Estimates, from a fitted model

Short answer: ML-estimated Debye temperature θ_D of Sc$_4$LaGe$_{12}$ is 366 kelvins.